Surrogate-model predictions

Compound & Symmetry & System & Method & Result \\
\hline
bixbyite Y2O3 & - & interstitial Cu atom and the Ag-on-Y substitution side by side & estimated HSE06 & binding energy (positive if they attract) (between neutral defects) 6.06 eV \\
α-quartz SiO2 & P3221 & complex of interstitial Cu and an extra, interstitial H atom & ML-estimated HSE06 & binding energy (positive if they attract) (Fermi level at the conduction band's bottom) -0.35 eV \\
Hf0.5Zr0.5O2 in hafnia's polar orthorhombic form, with Hf and Zr in alternate (001) planes & - & F on the O site next to a Be_i interstitial & ML-estimated HSE06 & binding energy at E_F = the conduction band's bottom 0.9 eV \\
beta-Ga2O3 & C2/m & Cl_i interstitial beside Ge in place of one Ga atom & estimated HSE06 & binding energy of the +1 complex -0.04 eV \\